Estimated by a model fitted to DFT

When the Nd2O3(0001) [P-3m1]/Si(111) [Fd-3m] interface is calculated with estimated r²SCAN+rVV10, the work of separation is 1.5 J/m^2.